A fitted model's guesses for real and hypothetical materials (not first-principles results).

triclinic F<sub>5</sub>H<sub>3</sub>Mg<sub>3</sub>Zn in P-1, no. 2 was studied in ML-r2SCAN, where its predicted derivative of the smallest direct gap with respect to ln V equals -4.26 eV.
Within ML-r2SCAN+U+rVV10, PtBr3 in P-1 is found to have a predicted derivative of the smallest direct gap with respect to ln V of 0.76 eV.
Within ML-r2SCAN, monoclinic Cu<sub>2</sub>HgO<sub>3</sub>SeSi in Cm, no. 8 is found to have a predicted derivative of the smallest direct gap with respect to ln V of -2.19 eV.
Within ML-r2SCAN, orthorhombic BaF<sub>4</sub>Pd in Fddd, no. 70 is found to have a predicted derivative of the smallest direct gap with respect to ln V of -0.02 eV.
Within ML-r2SCAN+rVV10, triclinic FeGa<sub>3</sub>S<sub>5</sub>SbSe<sub>3</sub> in P1, no. 1 is found to have a predicted derivative of the smallest direct gap with respect to ln V of 0.20 eV.
monoclinic BBaLaO<sub>4</sub> in C2/m, no. 12 was studied in ML-r2SCAN, where its predicted derivative of the smallest direct gap with respect to ln V equals -3.49 eV.
Within ML-r2SCAN, Cs2PbHf2O6 in R3 is found to have a predicted derivative of the smallest direct gap with respect to ln V of -0.31 eV.
tetragonal Ag<sub>3</sub>Er<sub>2</sub>O<sub>12</sub>P<sub>3</sub> in I422, no. 97 was studied in ML-r2SCAN+U (remark: 4f levels left out), where its predicted derivative of the smallest direct gap with respect to ln V equals -1.09 eV.
triclinic Al<sub>6</sub>Bi<sub>3</sub>CrO<sub>40</sub>Ti<sub>12</sub> in P-1, no. 2 was studied in ML-r2SCAN+U, where its predicted derivative of the smallest direct gap with respect to ln V equals -0.40 eV.
Within ML-r2SCAN+U, monoclinic B<sub>2</sub>FLaO<sub>4</sub> in Pm, no. 6 is found to have a predicted derivative of the smallest direct gap with respect to ln V of -6.08 eV.
Within ML-r2SCAN, BaMg2P2 in P-3m1 is found to have a predicted derivative of the smallest direct gap with respect to ln V of 0.10 eV.
orthorhombic CaO<sub>5</sub>PtSi in P2<sub>1</sub>2<sub>1</sub>2<sub>1</sub>, no. 19 was studied in ML-r2SCAN, where its predicted derivative of the smallest direct gap with respect to ln V equals -2.28 eV.
Within ML-r2SCAN, monoclinic AcLaO<sub>38</sub>Ta<sub>14</sub> in P2<sub>1</sub>/c, no. 14 is found to have a predicted derivative of the smallest direct gap with respect to ln V of -3.20 eV.
Within ML-r2SCAN+rVV10, orthorhombic Ba<sub>2</sub>O<sub>4</sub>Sn in Pna2<sub>1</sub>, no. 33 is found to have a predicted derivative of the smallest direct gap with respect to ln V of -4.41 eV.
monoclinic AsBO<sub>48</sub>Si<sub>22</sub> in C2, no. 5 was studied in ML-r2SCAN, where its predicted derivative of the smallest direct gap with respect to ln V equals -1.66 eV.
Within ML-r2SCAN, tetragonal As<sub>2</sub>BaGe<sub>2</sub> in P4<sub>2</sub>mc, no. 105 is found to have a predicted derivative of the smallest direct gap with respect to ln V of 1.40 eV.